These calculated values have been blurred a little, so none is exact

| Compound | Space group | Case | Method | Remark | Result |
|---|---|---|---|---|---|
| monoclinic HfO2 | P21/c | interstitial N next to interstitial N | approximate HSE06 | the host may rearrange around N_i–N_i(-4); N_i–N_i(-4) may not be converged; N_i–N_i(-6) can rearrange into a lower defect; N_i–N_i(-6) is lower with its parts further apart; the host may rearrange around N_i–N_i(-6); N_i–N_i(-6) may not be converged | transition level above valence band (-4/-6) 5.26 eV |
| wurtzite ZnO | - | Cl_O-In_Zn complex | approximate HSE06 | - | binding energy with the Fermi level at mid-gap -0.52 eV |
| cubic diamond (C) | - | Al replacing a C atom next to the C vacancy | approximate HSE06 | - | binding energy for all-neutral constituents 7.01 eV |
| HfZrO4 | Pc | Mg at a Hf site next to an Y atom occupying a Zr site, an ordered alloy | approximate HSE06 | the host may rearrange around Mg_Hf–Y_Zr(0) | transition level below conduction band (0/-1) 4.45 eV |
| h-BN | P63/mmc | O_N substitutional defect as a nearest neighbour of substitutional Al on the B site | approximate HSE06 | some electrons of Al_B(-2) may be the host's own | equilibrium binding energy at the conduction band's bottom 2.43 eV |
| wurtzite AlN | P63mc | Li on the Al sublattice immediately neighbouring Ca occupying one Al site | approximate HSE06 | the host may rearrange around Ca_Al–Li_Al(+1) | association energy for Ca_Al(0) + Li_Al(+1) → Ca_Al–Li_Al(+1) 1.43 eV |
| bixbyite In2O3 | - | Zn_In-H_i complex | approximate HSE06 | - | +1/0 thermodynamic level (from VBM) 0.27 eV |
| β-Ga2O3 | - | single F atom replacing O paired with Ge substituting for Ga at nearest-neighbour distance | approximate HSE06 | - | binding energy at E_F = mid-gap -0.77 eV |